| Crystal | Symmetry | System | Functional | Remark | Result |
|---|---|---|---|---|---|
| In14ZnSiTe9P10 | P-1 | - | ML-r²SCAN+rVV10 | without LO-TO splitting | highest optical phonon frequency at Γ 426 1/cm |
| Mo8Ta | I4/mmm | - | ML-r²SCAN | - | orientation-averaged linear expansion coefficient α(300 K) 5 10⁻⁶/K |
| BaGe2O5 | P-1 | - | ML-GW (G₀W₀@r²SCAN) | - | estimated energy band gap 5.1 eV |
| largely disordered Ru3Pt on amorphous HfO2 with 4.5 O/nm² between them | - | - | ML-r²SCAN | a learned potential made the glass; this method failed a lab check | gate electrode EWF 5.3 eV |
| Cd3Zn4Cs13As42P3 | C2 | - | ML-r²SCAN+rVV10 | - | hole eff. mass 2.9 m0 |
| K2Cd(SeCN)4·2H2O | C2/c | - | ML-HSE06 | - | estimated energy band gap 4.2 eV |
| FeMgV2 | P4/mmm | - | ML-r²SCAN | - | unscreened plasma frequency 3.3 eV |
| WSb2O6 | P1 | neutral O monovacancy (VO), O-rich | ML-GGA-PBEsol | - | defect formation enthalpy ΔH_f 3.5 eV |